Learned estimates of DFT results for materials that may not exist (not calculations):

Within ML-RPBE, the (110) surface of vanadium digermanide (C2/m, no. 12) is found to have a work function φ of 4.36 eV.
Within ML-HSE06+SOC, In0.5Al0.5P/Ge on GaAs(001) (remark: this method failed a lab check) is found to have a valence band offset E_v(In0.5Al0.5P) − E_v(Ge) of -1.32 eV.
Within ML-DFT-r2SCAN, YRhSn (Imma, no. 74) is found to have an estimated bandgap of 0.00 eV.
The (001) surface of Hf5Zn (P2_1/m, no. 11) was studied in ML-DFT-r2SCAN, where its work function φ equals 4.12 eV.
Within ML-r2SCAN+rVV10, amorphous SiTiPOx (Si:Ti:P = 50:44:6) (remark: a learned potential made the glass) is found to have a Young's modulus E of 68 GPa.
Within ML-r2SCAN+rVV10 with HSE06 band edges, the cubic V3Ge (110)/orthorhombic ZnSb (001) interface (remark: this method failed a lab check) is found to have an n-type SBH of 0.51 eV.
Within ML-DFT-r2SCAN, the (110) surface of FrAlInCoF7 (Pm-3m, no. 221) (from the bulk band edges) is found to have an ionization potential of 6.05 eV.
RbGa6Ge (R-3m, no. 166) was studied in ML-r2SCAN+rVV10, where its B_0 equals 49.7 GPa.
amorphous LaSiTaOx (La:Si:Ta = 55:35:10) was studied in ML-DFT-r2SCAN (remark: a learned potential made the glass), where its energy of formation equals -3.42 eV/atom.
PdPt3Ge2 (Pmc21) was studied in ML-DFT-r2SCAN, where its estimated bandgap equals 0.00 eV.
Within ML-r2SCAN+rVV10, the TiSi (210)/W (110) interface (remark: this method failed a lab check) is found to have an interface separation energy of 4.38 J m⁻².
Within ML-DFT-r2SCAN, the (10-10) surface of Mn3Cr16NiAg4S32 (P-6m2, no. 187) is found to have a specific surface energy of 0.83 J m⁻².